monoclinic Sc6Mn3Ni6RuTi2 [C2/m, No. 12], (001)-oriented surface
functional: ML-r2SCAN meta-GGA
γ_surf: 1.9 J/m^2